Estimated by a model fitted to DFT

bulk 2H-WS2, F on S's site next to interstitial Fe | estimated HSE06 (remark: shallow levels aren't counted) | 0/-1 charge-state transition energy above the VBM: 1.42 eV